Surrogate-model predictions

We ran ML-predicted r²SCAN on O migration by the vacancy mechanism in SiC (P63mc) (4H, on Si's site, paired with a vacancy of Si, charge -1) and found that its migration barrier is 6.48 eV.